Properties predicted by machine learning for known or invented materials (not simulated directly).

* hexagonal LaCl3 (lanthanum(III) chloride) [P63/m]: ML-HSE06 hybrid DFT high-frequency relative permittivity 3.48
* Al0.625In0.375As/In0.5625Al0.0625Ga0.375As interface, pseudomorphic on InAs(001): ML-HSE06 + spin-orbit coupling (remark: this method failed a lab check) valence band lineup (first layer measured from the second layer) -0.21 eV
* Ca2Sm3AlFe2O12 [P21/c]: ML-r2SCAN+U electron effective mass m* 1.87 m_0
* cubic AgBr(100)/tetragonal CdAs2(110) stack: ML-r2SCAN+rVV10 with HSE06 band edges valence band lineup (film measured from the substrate) -0.66 eV
* monoclinic CsRbBi2 [P21]: ML-r2SCAN meta-GGA K0 10.2 GPa
* hcp Os(0001)/orthorhombic CaAg(010): ML-r2SCAN+rVV10 (remark: this method failed a lab check) interface separation energy 2.49 J/m2
* rhombohedral BiPa3S8 [R-3m]: ML-HSE06 hybrid DFT predicted energy gap 0.06 eV
* cubic VH2(111)/cubic C(110) contact, fit 2: ML-r2SCAN+rVV10 with HSE06 band edges (remark: this method failed a lab check) electron Schottky barrier 4.29 eV
* Ge0.03125Si0.96875/Ge0.40625Si0.59375 interface, pseudomorphic on InP(001): ML-HSE06 + spin-orbit coupling (remark: this method failed a lab check) conduction band lineup (second layer measured from the first layer) 0.22 eV
* triclinic Ba6Sc6Hg3I2O17 (001) surface [P-1]: an ML model of the study of adsorption in HSE06+D4 (starting from r2SCAN's structures) F adsorption energy (HSE06+D4) 1.27 eV
* orthorhombic MgSn2O3 [Pnma], yttrium-for-magnesium substitution (YMg): ML-r2SCAN with HSE06 band edges (remark: further charges may be stable) E(0/-1) - E_VBM 1.59 eV
* GaAs0.625P0.375/GaAs on GaP(110): ML-HSE06 + spin-orbit coupling (remark: this method failed a lab check) valence band lineup (first layer measured from the second layer) -0.25 eV
* orthorhombic AgHgVO4 [Cmcm]: ML-r2SCAN meta-GGA (remark: without LO-TO splitting) highest-frequency Γ mode without LO–TO splitting 856 cm⁻¹
* a-P0.5Ti0.43Ta0.07Ox: ML-r2SCAN meta-GGA (remark: a learned potential made the glass) static dielectric constant 12.4
* La0.5Bi0.5Al0.25Sc0.75O3/CaSnO3 on AgTaO3(001): an ML model of a dielectric-dependent hybrid + spin-orbit coupling (remark: this method failed a lab check) valence band lineup (first layer measured from the second layer) 1.66 eV
* orthorhombic Zr16PbC8BiTe6 (102) surface [Amm2]: ML-r2SCAN meta-GGA surface energy per unit area 1.21 J/m2
* monoclinic Mg3Ta4O12F2 [C2/c]: ML-r2SCAN0 high-frequency relative permittivity 3.42
* tetragonal CaHf8Al2In [I41/amd]: ML-r2SCAN meta-GGA bare plasma frequency ωpl 2.20 eV
* KNaAgPS4 [P1]: ML-r2SCAN meta-GGA electron effective mass m* 0.79 m_0
* Ni6VO8 [Fm-3m], (110) surface, from the bulk band edges: ML-HSE06 hybrid DFT ionization energy 5.87 eV
* Li2SbBi [Fm-3m], (111) surface: ML-RPBE energy of carbon adsorption with the revised Perdew–Burke–Ernzerhof (RPBE) functional 4.19 eV
* trigonal Zr3TeCl7 [P-3m1]: ML-HSE06 hybrid DFT predicted energy gap 1.06 eV
* tetragonal Zn2SiS4 [I-42m]: ML-r2SCAN meta-GGA isotope-pure κph at room temperature, averaged over directions (BTE, r2SCAN) 13.1 W/(m K)
* monoclinic Mg3Se2S [Cc], chlorine-for-selenium substitution (ClSe), at the chemical potential limit most favorable to the defect: ML-r2SCAN+rVV10 with HSE06 band edges (remark: further charges may be stable) defect formation enthalpy with the Fermi energy at midgap -0.23 eV
* P42/mnm MoO2(100) on P-3m1 HfSe2(0001): ML-r2SCAN+rVV10 (remark: this method failed a lab check) interface separation energy 0.20 J/m2
* monoclinic CaLuMgNbO6 [Pc]: ML-r2SCAN meta-GGA shear modulus μ 87 GPa
* orthorhombic Zn2BeS3 [Cmc21], native beryllium interstitial (Be_{i}), at the chemical potential limit most favorable to the defect: ML-r2SCAN+rVV10 with HSE06 band edges (remark: further charges may be stable) defect formation enthalpy with the Fermi energy at midgap 2.83 eV
* tetragonal TlAgMgCdSe4 (113) surface [P-42c]: ML-r2SCAN meta-GGA ionization energy 5.73 eV
* InAlSnO5 [P-1]: ML-r2SCAN meta-GGA (remark: without LO-TO splitting) highest-frequency Γ mode without LO–TO splitting 821 cm⁻¹
* orthorhombic Hg2SiO4 [Fddd], antimony-for-silicon substitution (SbSi): ML-r2SCAN+rVV10 with HSE06 band edges (remark: further charges may be stable) E(+1/0) - E_VBM 2.45 eV
* monoclinic Cu2TiSe3 [C2/m], nitrogen-for-selenium substitution (NSe): ML-HSE06 hybrid DFT (remark: further charges may be stable) E(0/-1) - E_VBM 0.04 eV
* TaN(110)/ML Sb2Te3 junction: ML-r2SCAN+rVV10 with HSE06 band edges (remark: this method failed a lab check) electron Schottky barrier -0.16 eV